{"formula": "ordered CaOsSe0.5S3.5", "sg": "P6_3/mmc", "xc": "ML-r2SCAN meta-GGA", "C12 [GPa]": 39}
{"formula": "Hf3Sc3Sb2N5", "sg": "Cmm2", "xc": "ML-r²SCAN+rVV10", "C12 [GPa]": 79}